- tetragonal Ca₃LaZn₂GePd₃ [No. 107]: ML-r2SCAN meta-GGA atomic volume 22.1 Å^3/atom
- BiPt2Sb3 [P-3m1]: ML-r²SCAN+rVV10 atomic volume 24.5 Å^3/atom
- YCu2Sn3 [I4/mmm]: ML-r2SCAN meta-GGA atomic volume 21.4 Å^3/atom
- monoclinic NpAl₃AsO₅F₈ [No. 15]: ML-r2SCAN meta-GGA atomic volume 11.3 Å^3/atom